* CaZrO3/SrHf0.5Ti0.5O3, pseudomorphic on LaGaO3(001): an ML model of a dielectric-dependent hybrid + SOC (remark: this method failed a lab check) conduction-band edge of SrHf0.5Ti0.5O3 above that of CaZrO3 -1.23 eV
* NaNbO3/KTa0.75Sb0.25O3, pseudomorphic on PrScO3(001): an ML model of a dielectric-dependent hybrid + SOC (remark: this method failed a lab check) conduction-band edge of KTa0.75Sb0.25O3 above that of NaNbO3 0.52 eV